Estimates, from a fitted model

For each compound: ML-estimated formation enthalpy per atom [eV/at.]; ML-estimated atomic volume [Å³/atom]; ML-estimated Hill shear modulus [GPa]; ML-estimated total thermal conductivity [W/(cm K)]
K2Ag2Au2SeO8: -0.8, 16.30, 16.2, 0.010
PdH2SO5 (C2/c): -1.2, 11.25, 13.7, 0.041
Cs0.644Ag0.276V2.07S4: -1.1, 20.9, 23.0, 0.012
Zr2P: -1.2, 18.69, 77, 0.13
Yb3Ce5Si9: -0.79, 23.0, 42.3, 0.023
F6Na2Co: -2.4, 12.61, 14.7, 0.022
LiI0.9Cl0.1: -1.5, 26.3, 12.2, 0.009
Al4Cu12S13 (I-43m): -0.68, 17.08, 28.2, 0.014
Li2Ge: -0.35, 15.51, 29.0, 0.15
La2Au3Cl15: -1.3, 29.3, 6.0, 0.009
orthorhombic Lu3ReO7 (C2221, No. 20): -3.2, 12.54, 79, 0.025
GdTi: -0.05, 24.8, 28.7, 0.12
Mn0.6Cr0.4N0.91: -0.62, 9.33, 127, 0.16
Cu2SiO4: -1.8, 10.56, 54, 0.054
Y4As3: -1.5, 24.4, 41.1, 0.026
cubic TaSn (Pm-3m, No. 221): -0.10, 21.9, 65, 0.15